Estimated by a model fitted to DFT

[ML-r²SCAN+rVV10] Al(111) [Fm-3m]/MgPSe3(0001) [R-3] junction (remark: this method failed a lab check: work of separation): ideal work of separation = 0.35 J/m2
[ML-r²SCAN+rVV10] AuSn(10-11) [P6_3/mmc]/SrSn(010) [Cmcm] junction: ideal work of separation = 1.49 J/m2
[ML-r²SCAN+rVV10] P-6m2 LiPd(10-11) on Pna21 BeSiN2(010) (remark: this method failed a lab check: work of separation): ideal work of separation = 1.98 J/m2
[ML-r²SCAN+rVV10] CuAu(101) [P4/mmm]/Zr2Ni(101) [I4/mcm] junction: ideal work of separation = 3.62 J/m2
[ML-r²SCAN+rVV10] Ce(111) on Ta-ended TaN(10−12) (tungsten carbide structure) (remark: this method has passed no lab check, and failed one on pairs that react): ideal work of separation = 3.2 J/m2
[ML-r²SCAN+rVV10] Fm-3m NaBr(100) on P4mm BaTiO3(100): ideal work of separation = 1.06 J/m2
[ML-r²SCAN+rVV10] ScAl3(111) [Pm-3m]/Ti3AlN(111) [Pm-3m] junction: ideal work of separation = 3.51 J/m2
[ML-r²SCAN+rVV10] Si(111) [Fd-3m]/PbCl2(001) [Pnma] junction: ideal work of separation = 0.99 J/m2